Estimates, from a fitted model

Columns: ML-estimated thermal conductivity [W/m·K]; ML-estimated volume per atom [Å^3]
Co2O 19, 10.38
NaMn2F9 1.6, 13.12
Ca0.4845Ba0.4655Zn2P2 [P-3m1, trigonal] 2.5, 20.6
Zr2V3Ni 10, 16.28
La2AuAs2O 1.3, 21.9
Ca1.004Mg0.982Fe0.0104In0.0006Mn0.003C2O6 5.7, 10.60
MnSbSe 2.5, 22.9
OMnP [Pnma, orthorhombic] 6.3, 12.82